Crystal; Method; n-type SBH [eV]
GaN(11−20) covered by Au(111); ML-r²SCAN+rVV10 with HSE06 band edges; 1.5
YVO4(100) covered by Bi(0001); ML-r²SCAN+rVV10 with HSE06 band edges; 0.3
LaGaO3(010) covered by Sb(0001); ML-r²SCAN+rVV10 with HSE06 band edges; 2.4
Au(111) on Mg-ended KMgF3(001) (cubic perovskite structure); ML-r²SCAN+rVV10 with HSE06 band edges; 5.5
SnO2(101) covered by Ba(110); ML-r²SCAN+rVV10 with HSE06 band edges; -0.6
CaTiO3(001) covered by CuAu(101); ML-r²SCAN+rVV10 with HSE06 band edges; 0.5
CuPd(110) on CaMoO4(001) (scheelite structure); ML-r²SCAN+rVV10 with HSE06 band edges; 0.8
In(101) on BaO-ended BaSnO3(001) (cubic perovskite structure); ML-r²SCAN+rVV10 with HSE06 band edges; -0.5
ZnTiO3(0001) covered by Tl(0001); ML-r²SCAN+rVV10 with HSE06 band edges; 1.7
SnO2-terminated BaSnO3(001) covered by Cu3Au(111); ML-r²SCAN+rVV10 with HSE06 band edges; 0.1
CeO2(111) covered by Ta(110); ML-r²SCAN+rVV10 with HSE06 band edges; 0.7
Ni(111) on BP(110) (zinc blende structure); ML-r²SCAN+rVV10 with HSE06 band edges; 1.4
bixbyite-structured In2O3(110) covered by Bi(0001); ML-r²SCAN+rVV10 with HSE06 band edges; 0.1
SrSnO3(001) covered by Ir(111); ML-r²SCAN+rVV10 with HSE06 band edges; 0.7
MgF2(100) covered by Al(111); ML-r²SCAN+rVV10 with HSE06 band edges; 2.1
NaCl(001) covered by Cu3Au(111); ML-r²SCAN+rVV10 with HSE06 band edges; 3.2
KMgF3(110) covered by Cu(001); ML-r²SCAN+rVV10 with HSE06 band edges; 3.3
SrF2(110) covered by Ni(001); ML-r²SCAN+rVV10 with HSE06 band edges; 3.7
ZnF2(110) covered by Al3Sc(111); ML-r²SCAN+rVV10 with HSE06 band edges; 1.0
LaInO3(001) covered by Ta(110); ML-r²SCAN+rVV10 with HSE06 band edges; 0.7
SnO2(110) covered by Pt(111); ML-r²SCAN+rVV10 with HSE06 band edges; 0.3
ThO2(110) covered by Pb(111); ML-r²SCAN+rVV10 with HSE06 band edges; 3.1
rutile-structured TiO2(101) covered by Os(0001); ML-r²SCAN+rVV10 with HSE06 band edges; 0.8
CdF2(111) covered by Pd(111); ML-r²SCAN+rVV10 with HSE06 band edges; 1.1
AgMg(110) on Sr-ended SrHfO3(010) (orthorhombic perovskite structure); ML-r²SCAN+rVV10 with HSE06 band edges; 2.2
Os(0001) on B2O3(01−11) (trigonal boria structure); ML-r²SCAN+rVV10 with HSE06 band edges; 3.7
Pd(111) on MgTiO3(10−14) (ilmenite structure); ML-r²SCAN+rVV10 with HSE06 band edges; 1.7
BP(110) covered by Tl(0001); ML-r²SCAN+rVV10 with HSE06 band edges; 1.2
KBr(110) covered by Sb(0001); ML-r²SCAN+rVV10 with HSE06 band edges; 3.0
LaAlO3(11−20) covered by Ir(001); ML-r²SCAN+rVV10 with HSE06 band edges; 2.1
BaF2(111) covered by CuAu(101); ML-r²SCAN+rVV10 with HSE06 band edges; 3.8
Cu(001) on Y2Si2O7(110) (thortveitite structure); ML-r²SCAN+rVV10 with HSE06 band edges; 2.4